Approximate values: calculated results with some random noise added.

With approximate r²SCAN, the ΔE_seg (AlN bulk → interface) for S in place of N at the interface of AlN on GaN(0001) (2.85×10¹⁴ per cm²) is about -0.64 eV.
Method: approximate r²SCAN+rVV10; property: ideal work of separation; structure: the VNi3(101)/Zr(0001) interface; value: 5.3 J m-2.
Note that the approximate r²SCAN+rVV10 with HSE06 band edges valence band step from the top layer to the bottom layer for MoS2 on Mo0.75W0.25Se2 (remark: this method failed a lab check: barrier for holes) is 0.6 eV.
We consider Rh Σ5(210) GB + B_i (site 1) + P_Rh (loose site), for which the approximate r²SCAN (VASP, on a learned potential's structure, coarse mesh) average segregation energy per defect is about -1.3 eV.
For the energy of segregation from the silicon interior to the interface for an interstitial H atom at the Si0.5Ge0.5-on-Si(111) interface (0.65×10¹⁴ cm⁻²) (remark: the alloy is an ordered stand-in), the approximate r²SCAN value is 0.0 eV.
The hole Schottky barrier obtained with approximate r²SCAN with HSE06 band edges for Cr3Ga on GaN(000-1) (remark: this method failed its lab check) is 2.25 eV.
Result for the AlAs/GaAs(001) interface, approximate r²SCAN level, valence band step from GaAs to AlAs: -0.3 eV.
